Values estimated by a neural network for possibly hypothetical materials

* triclinic C<sub>8</sub>H<sub>8</sub>Ag<sub>2</sub>N<sub>6</sub>O<sub>11</sub>Mg (P-1): ML-r²SCAN r2SCAN gap without the coupling 2.73 eV
* orthorhombic K<sub>6</sub>SO<sub>12</sub> (Pmn2<sub>1</sub>): ML-r²SCAN r2SCAN gap without the coupling 2.53 eV
* Ni6Te6P2O25 (P21/c): ML-r²SCAN r2SCAN gap without the coupling 1.84 eV
* triclinic C<sub>12</sub>H<sub>8</sub>IN<sub>3</sub> (P-1): ML-r²SCAN r2SCAN gap without the coupling 2.38 eV
* triclinic AlGaMgTe<sub>2</sub>Se<sub>2</sub> (P1): ML-r²SCAN r2SCAN gap without the coupling 2.23 eV
* monoclinic InLiAs<sub>2</sub>Se<sub>7</sub> (C2): ML-r²SCAN r2SCAN gap without the coupling 1.14 eV
* rhombohedral CaCdLi<sub>2</sub>Br<sub>6</sub> (R3): ML-r²SCAN r2SCAN gap without the coupling 3.94 eV
* trigonal Al<sub>2</sub>MgSi<sub>4</sub>C<sub>6</sub> (P-3m1): ML-r²SCAN r2SCAN gap without the coupling 1.77 eV